Estimates, from a fitted model

# ML-estimated linear thermal expansion coefficient [10⁻⁶ K⁻¹]; ML-estimated thermal conductivity [W/(m K)]; ML-estimated characteristic Debye temperature [K]
In4 Sc1 Si4 = 11.5 13 300
Li2GdO3 = 16.0 4.6 460
Cu2 P1 = 16.9 37 330
In0.2Ga0.8Se [P-6m2] = 10.0 7.0 200
C7 Sn5 Zr12 = 8.1 28 440
La3.6Eu0.4Ni3O9.78 = 12.4 2.7 410
P3Si = 9.7 22 450
La3B5O12 = 8.6 4.9 520
Cr1 Ge1 Sn1 = 19.7 6.6 290
Ir1 Mn1 Ni1 Ti1 = 11.0 18 340
Co0.7Ni0.3Te2 = 13.5 14 240
As1 B1 Hf2 = 7.5 23 380
Ge5 Pr2 Re3 [P4/mnc] = 10.2 3.3 300
B1 Ga1 H10 N2 = 30.2 1.7 310
YbCd3 = 21.3 36 190
Al4 O12 Si3 = 4.7 9 800
Co2 Si18 Zn3 [Fd-3m] = 8.7 20 520
CrNi2PdO6 = 9.6 4.5 420
Ca1 O24 V6 Zr4 [R-3] = 1.3 3.3 410
Ti0.9Nb0.1C0.97 = 8.1 36 900
Ho2 Mn3 O18 S6 [P-1] = 12.6 1.9 350
Ti4AuN3 = 9.0 20 520
Ti3Si0.11Ge0.89C2 = 8.6 35 730
Cu3Si (tricopper silicide) = 17.2 80 390
AlAs0.03Sb0.97 = 4.3 28 300
B1 Si2 Ta6 = 7.2 22 390
Zr2CI = 10.8 23 340
Gd2 O8 Pb1 Si2 = 7.8 1.7 380
Sb0.6P0.4 = 11.4 7.8 240
AsW2S8 = 17.6 2.4 190
CrTc1.8Ir0.2 = 8.5 11 420
CuTb(SrO4)2 = 14.7 2.1 350